Surrogate-model predictions for materials that may not exist (not first-principles results)

- C12H22IPSi (C2221, no. 20): ML-r²SCAN+SOC conduction spin splitting coefficient α 0.0720 eV Å
- SrCa4ZnF12 (I-42d, no. 122): ML-r²SCAN+SOC valence spin splitting 0.09 meV